Task: estimate the ML-r2SCAN result for trigonal Fe<sub>2</sub>BaGeO<sub>6</sub> [P3<sub>2</sub>].
Answer: lead of parallel spins over the best other order -270 meV per magnetic atom

Task: estimate the ML-r2SCAN+U+rVV10 result for rhombohedral SiMn<sub>3</sub>O<sub>8</sub> [R-3m].
Answer: lead of parallel spins over the best other order -8 meV per magnetic atom

Q: What does ML-r2SCAN give for monoclinic MoMn<sub>3</sub>Zr<sub>7</sub>N<sub>5</sub> [C2/m]?
A: The lead of parallel spins over the best other order is -87 meV per magnetic atom.

Q: What does ML-r2SCAN give for hexagonal Mo<sub>3</sub>Hf<sub>3</sub>As<sub>2</sub>P [P-62m]?
A: The lead of parallel spins over the best other order is 1 meV per magnetic atom.

Q: What does ML-r2SCAN give for tetragonal In<sub>2</sub>Ir<sub>2</sub>Mn<sub>2</sub>SrGe<sub>2</sub> [P4mm]?
A: The lead of parallel spins over the best other order is -69 meV per magnetic atom.

Q: What does ML-r2SCAN give for trigonal In<sub>4</sub>Pd<sub>3</sub>Co<sub>2</sub> [P-3m1]?
A: The lead of parallel spins over the best other order is -13 meV per magnetic atom.

Task: estimate the ML-r2SCAN result for Hf7Mn2Ru2AlO2 [Imm2].
Answer: lead of parallel spins over the best other order -18 meV per magnetic atom

Task: estimate the ML-r2SCAN result for triclinic NiSi<sub>3</sub> [P-1].
Answer: lead of parallel spins over the best other order 0 meV per magnetic atom

Q: What does ML-r2SCAN+U give for PtNiGeO4 [Imma]?
A: The lead of parallel spins over the best other order is -6 meV per magnetic atom.

Q: What does ML-r2SCAN+U give for monoclinic WMoCr<sub>2</sub>Ti<sub>2</sub>O<sub>12</sub> [P2<sub>1</sub>/c]?
A: The lead of parallel spins over the best other order is -2 meV per magnetic atom.

Task: estimate the ML-r2SCAN result for rhombohedral Rh<sub>2</sub>Ga<sub>9</sub>Zn<sub>4</sub>Mn<sub>3</sub> [R-3m].
Answer: lead of parallel spins over the best other order -26 meV per magnetic atom

Task: estimate the ML-r2SCAN result for Fe7NSiB8 [Pmmn].
Answer: lead of parallel spins over the best other order -6 meV per magnetic atom